These calculated values have been blurred a little, so none is exact

Calculations on migration of interstitial arsenic in LiTaO3 (space group R3c) (rhombohedral, charge +3) with approximate r2SCAN yield a diffusion barrier (in all three dimensions) of 3.36 eV.
Calculations on one H atom in an interstitial position in the first coordination shell of H at an interstitial site in hafnon, HfSiO4 with approximate HSE06 yield a binding energy (positive if they attract) (Fermi level at mid-gap) of -0.68 eV.
Calculations on the Ca_Zr-Ti_Zr complex in monoclinic ZrO2 with approximate HSE06 (remark: the host may rearrange around Ca_Zr–Ti_Zr(0); the host may rearrange around Ca_Zr(0)) yield a neutral binding energy of 0.69 eV.
With approximate HSE06, we obtain for a nearest-neighbor pair of a Sc_Hf substitution and N substituting for O in Hf0.5Zr0.5O2 in hafnia's polar orthorhombic form, with Hf and Zr in alternate (001) planes a binding energy (positive if they attract) (N_O(+1) + Sc_Hf(-1) → N_O–Sc_Hf(0)) of 0.23 eV.
Calculations on Hf on Al's site next to Si on Al's site in θ-Al2O3 with approximate HSE06 yield an energy lowering upon pairing, Hf_Al(-1) + Si_Al(-1) → Hf_Al–Si_Al(-2) of 1.48 eV.
With approximate HSE06, we obtain for one C atom in place of a host N atom with the N vacancy as its nearest neighbour in wurtzite AlN (space group P63mc) a binding energy evaluated at mid-gap of 1.25 eV.
With approximate r2SCAN, we obtain for In_i in the +1 charge state in β-Si3N4 a long-range migration barrier (along [0 0 1]) of 0.58 eV.
With approximate HSE06, we obtain for the O_i-O_i pair in β-Ga2O3 a location of ε(0/-2) above the valence band edge of 2.8 eV.